Learned estimates of DFT results for real and hypothetical materials.

ML-r2SCAN+rVV10 predicts that Th4Co3Sb8 (No. 115) has an enthalpy of formation of -0.73 eV per atom.